crystal, symmetry, system, functional, remark, result
CoMgZr, Cmcm, -, ML-DFT (r2SCAN), -, bulk elastic modulus 79 GPa
Mg(0001)/Ru-ended RuSi(111) (caesium chloride type) interface, -, -, ML-r²SCAN+rVV10, this method failed a lab check, ideal work of separation 2.29 J/m²
Ba(110)/NbB(010) (CrB type) interface, -, -, ML-r²SCAN+rVV10, this method failed a lab check, ideal work of separation 1.68 J/m²
Al4Fe3Ba2Ge, P-4m2, -, ML-DFT (r2SCAN), -, estimated Eg 0.00 eV
lithium aluminum selenide (LiAlSe2), I-42d, Se-on-Al antisite, ML-r²SCAN+rVV10 with HSE06 band edges, further charges may be stable, (0/-1) defect level above the top of the valence band 1.85 eV
Ba3Sr3Al2Ga2O12, Amm2, "neutral Al vacancy, Al-rich", ML-DFT (r2SCAN), -, E_form 10.80 eV
Al4TiTh(001) surface, Pmma, -, ML-DFT (r2SCAN), -, surface energy per unit area 1.35 J/m²
Sm2NiRhO6, P-1, -, ML-DFT (r2SCAN), -, shear modulus 61 GPa